{"formula": "ZnPSe3", "sg": "R-3", "xc": "ML-r2SCAN+rVV10 and PBEsol+U", "ionic permittivity": 7.1}
{"formula": "Ti7Al16Cu3PdAu21", "sg": "P-3m1", "xc": "ML-DFT (r2SCAN)", "hydrostatic bulk modulus [GPa]": 140}
{"formula": "C₃H₃KBr₂O₃S", "sg": "P2₁/c", "xc": "ML-r2SCAN+rVV10", "Young's modulus [GPa]": 18.6}
{"formula": "Ba₂ZnO₃", "sg": "Pmmn", "case": "V_Ba× defect, μ_Ba at the Ba-rich limit", "xc": "ML-DFT (r2SCAN)", "change of net moment [μB]": 1.58}
{"formula": "VMnFeAg", "sg": "I-4m2", "xc": "ML-DFT (r2SCAN)", "spin polarisation of current [%]": 33}
{"formula": "LaZnSbAs", "sg": "P-4m2", "xc": "ML-DFT (r2SCAN)", "resistivity times mean free path [×10⁻¹⁶ Ω m²]": 21.5}
{"formula": "Ni₃Cr₈SnTe₁₆", "sg": "Cccm", "xc": "ML-DFT (r2SCAN)", "vibrational free energy (600 K) [meV/atom]": -189}
{"formula": "YSc₂AlN", "sg": "P4/mmm", "xc": "ML-DFT (r2SCAN)", "universal anisotropy index": 0.075}
{"formula": "Ba5Sn2N6", "sg": "C2/c", "xc": "ML-hybrid DFT (HSE06)", "estimated band gap with spin-orbit coupling [eV]": 1.95}
{"formula": "CsAlSnGe₂PbO₇", "sg": "P-42m", "xc": "ML-r2SCAN shifted to the HSE06 gap", "refractive index at 589 nm": 1.95}
{"formula": "YbPd₃", "sg": "Pm-3m", "xc": "ML-DFT (r2SCAN)", "unscreened plasma energy of free electrons [eV]": 3.71}
{"formula": "amorphous Sb74Zn26 oxide", "xc": "ML-r2SCAN+rVV10", "remark": "a learned potential made the glass", "mean bond length [Å]": 1.987}
{"formula": "Sr3LaO3Cl3", "sg": "R3", "case": "at 300 K", "xc": "ML-r2SCAN+rVV10", "tunnelling percent of conductivity": 9.8}
{"formula": "Ca₂Ta₂In₂Sn₃O₁₆", "sg": "P-1", "xc": "ML-DFT (r2SCAN)", "cohesive energy [eV/atom]": 5.65}
{"formula": "NaSr₄Si₄N₈F", "sg": "P4nc", "case": "temperature: 300 K", "xc": "ML-DFT (r2SCAN)", "lattice thermal conductivity (c) [W/(m K)]": 4.5}
{"formula": "BiCuO3", "sg": "P21/c", "xc": "ML-r2SCAN shifted to the HSE06 gap", "onset of direct absorption at 1 per μm [eV]": 2.07}
{"formula": "ZnPtF₆", "sg": "R-3", "xc": "ML-DFT (r2SCAN)", "highest phonon frequency [cm-1]": 653}
{"formula": "L12 VRh₃(100)/tetragonal BaWO₄(101) junction, coincidence cell 2", "xc": "ML-r2SCAN+rVV10", "shortest distance across [Å]": 1.93}
{"formula": "WRuBr", "sg": "P4/nmm", "xc": "ML-DFT (r2SCAN)", "absorption of a small sphere in water (400 to 700 nm) [μm²/μm³]": 9.9}
{"formula": "UP2RuO8", "sg": "Cmmm", "xc": "ML-DFT (r2SCAN)", "mean field temperature [K]": 49}
{"formula": "BaAg₃Al₂", "sg": "Cmcm", "xc": "ML-r2SCAN+rVV10", "elastic constant (C44) [GPa]": 27.8}
{"formula": "Ba20Te3SeS16", "sg": "R3m", "xc": "ML-r2SCAN+rVV10", "electron density of states mass [m_e]": 0.95}
{"formula": "Sr₂AgSb₂", "sg": "I4/mmm", "xc": "ML-r2SCAN+rVV10", "width of hyperbolic range [eV]": 0.289}
{"formula": "Ti₈SnGeBiAsN₄", "sg": "Pmm2", "xc": "ML-DFT (r2SCAN)", "permittivity at 633 nm (ε1)": 0.6}
{"formula": "Al₆GaBi₂B₇O₂₄", "sg": "R32", "xc": "ML-DFT (r2SCAN)", "vibrational free energy (50 K) [meV/atom]": 102.8}
{"formula": "Ir₁₄H₈Li₂O₄", "sg": "P2₁/c", "xc": "ML-r2SCAN+rVV10", "elastic constant (C11) [GPa]": 375}
{"formula": "GaMg2FeO6", "sg": "R3", "xc": "ML-r2SCAN+U and HSE06", "largest longitudinal g [mV m/N]": 37}
{"formula": "Mg3BiScO6", "sg": "P21/c", "xc": "ML-DFT (r2SCAN)", "widest phonon gap [cm-1]": 0}
{"formula": "NiLaIO6", "sg": "P42nm", "xc": "ML-DFT (r2SCAN)", "hole mass (in the ab plane) [m_e]": 7.2}
{"formula": "CaZnBr₄", "sg": "Pnma", "xc": "ML-r2SCAN+rVV10", "distance to the next valence band [eV]": 0.002}
{"formula": "Cs₂Zn₃S₄", "sg": "Ibam", "xc": "ML-DFT (r2SCAN)", "electronic polarisability [Å³ per formula unit]": 29.5}
{"formula": "HgBi₂O₆", "sg": "P-31m", "xc": "ML-r2SCANh", "volume [Å³/atom]": 14.6}